ML estimates for possibly hypothetical materials (not first-principles results).

When a film of TiRh3 on ZnO(000-1) is calculated with ML-r2SCAN with HSE06 band edges (remark: this method failed a lab check), the ΦBn is 0.16 eV.
We ran ML-r2SCAN on Cu6 Mg1 S10 Y4 (P-1, #2) and found that its bulk elastic modulus is 80 GPa.
We ran ML-r2SCAN on Rh2 Ta3 Y2 (C2/m, #12) and found that its modulus of rigidity (G) is 51 GPa.
We ran ML-r2SCAN on Ce2 In3 Mg1 Pd2 (P-3, #147) and found that its plasma frequency is 2.56 eV.
We ran ML-r2SCAN on O9 Rh2 W1 Zn3 (P63/mmc, #194) and found that its effective mass (holes) is 3.6 m_e.
When Cu4 Pd1 Zn4 (I4/mmm, #139) is calculated with ML-r2SCAN, the formation energy per atom is -0.17 eV per atom.
When amorphous Te65Zr16Bi11Ni8 oxide is calculated with ML-r2SCAN+rVV10 (remark: a learned potential made the glass), the elastic modulus is 50.3 GPa.
When the (0001) surface of La2CuGa3 (P-6m2) is calculated with ML-r2SCAN, the γ_surf is 1.22 J/m2.
We ran ML-HSEsol on Ga1 Ge1 Si1 Tc2 Zn1 (P4mm, #99) (remark: without LO-TO splitting) and found that its top zone-centre optical mode is 383 cm⁻¹.
When Br1 Cl1 O47 Ru11 (P1, #1) is calculated with ML-r2SCAN, the formation energy per atom is -0.59 eV per atom.
We ran ML-r2SCAN on an amorphous SiO2/HfO2 stack with an oxide layer whose cations are 75% lead and 25% europium (remark: a learned potential made the glass; this method failed a lab check; the HfO2 is largely crystalline) and found that its ΔVT is -0.800 V.
When Bi1 Ga1 Hg2 (I-42d, #122) is calculated with ML-r2SCAN+rVV10, the bulk elastic modulus is 42.8 GPa.
When RbK2Ag3As2 (R-3m) is calculated with ML-r2SCAN+rVV10, the effective mass (holes) is 0.81 m_e.
We ran ML-r2SCAN on the Al impurity in Pt at T = 600 K and found that its intergranular segregation free energy is -0.01 eV.
When Pm-3m FeNi3(111) on I41/a NbO2(101) is calculated with ML-r2SCAN+rVV10 with HSE06 band edges (remark: this method failed a lab check), the ΦBn is 0.47 eV.
We ran ML-r2SCAN on the (111) surface of KMgZn3BS7 (P21/c) (from the bulk band edges) and found that its valence band maximum below the vacuum level is 5.69 eV.
We ran ML-r2SCAN on Cu1 Pt2 Y1 (P4/nmm, #129) and found that its bulk elastic modulus is 151 GPa.
When In1 Mn1 S3 Sc1 (Cmcm, #63) is calculated with ML-r2SCAN, the effective mass (holes) is 1.00 m_e.
We ran ML-r2SCAN+rVV10 on Al2 S6 Zn3(10-11) surface (R3, #146) and found that its γ_surf is 0.75 J/m2.
When the (105) surface of TiPt6Zn (P4/mmm) is calculated with ML-RPBE, the DFT-RPBE adsorption energy E_ads of O is 0.05 eV.
We ran ML-r2SCAN on the (100) surface of PdPt4Au4 (I4/mmm) and found that its workfunction is 5.31 eV.
When the interface of GaAs1−xSbx (x = 0.875) with InAs (substrate: InP(001)) is calculated with ML-HSE06 + spin-orbit coupling (remark: this method failed a lab check), the conduction band offset of InAs with respect to GaAs0.125Sb0.875 is -0.93 eV.
When Ga1 Ir20 Mn2 Ti5 (I4/mmm, #139) is calculated with ML-PBEsol + spin-orbit coupling, the resistivity ρ at 300 K is 31.4 μΩ·cm.
We ran ML-r2SCAN on N1 Ti8 (P42/mnm, #136) and found that its formation energy per atom is -0.46 eV per atom.
When RuO2(110)/single-layer MoSi2N4 is calculated with ML-r2SCAN+rVV10 with HSE06 band edges (remark: this method failed a lab check), the ΦBn is 1.49 eV.
When Ag2 Fe1 Se4 Sn1(110) surface (Pmn21, #31) (from the bulk band edges) is calculated with ML-HSE06, the valence band maximum below the vacuum level is 5.77 eV.
When Mg14 Mn1 O16 Zn1 (Pmmm, #47) is calculated with ML-r2SCAN+U, the modulus of rigidity (G) is 125 GPa.
When Mn solute in hcp Co at 900 K is calculated with ML-r2SCAN, the intergranular segregation free energy is -0.22 eV.
When monolayer ZrS3 on NbSe2 is calculated with ML-r2SCAN+rVV10 with HSE06 band edges (remark: this method failed a lab check), the ΦBn is 1.06 eV.
When C on S's site in Ba2Al8S13 (Pm) is calculated with ML-HSE06 (remark: further charges may be stable), the E(−/0) - E_VBM is 1.16 eV.
We ran ML-r2SCAN+rVV10 with HSE06 band edges on the PtF4(100)/MgAl2O4(111) interface and found that its valence band offset of PtF4 with respect to MgAl2O4 is -0.34 eV.
When the ZnTiO3(0001)/CaGa2As2(10-14) interface is calculated with ML-r2SCAN+rVV10 with HSE06 band edges, the valence band offset of ZnTiO3 with respect to CaGa2As2 is -4.40 eV.